monolayer SnS on RhTe2 was studied in ML-r²SCAN+rVV10 with HSE06 band edges (remark: this method failed a lab check), where its Schottky barrier Φ$_n$ equals 1.53 eV.
a Zn (0001) contact to 1L-MoSe$_2$ was studied in ML-r²SCAN+rVV10 with HSE06 band edges (remark: this method failed a lab check), where its Schottky barrier Φ$_n$ equals 0.57 eV.
Within ML-r²SCAN+rVV10 with HSE06 band edges, a CoSi$_2$ (111) contact to 1L-SnSe (remark: this method failed a lab check) is found to have a Schottky barrier Φ$_n$ of 1.02 eV.
a Sb (01$\bar{1}$2) contact to 1L-MoTe$_2$ was studied in ML-r²SCAN+rVV10 with HSE06 band edges (remark: this method failed a lab check), where its Schottky barrier Φ$_n$ equals 0.53 eV.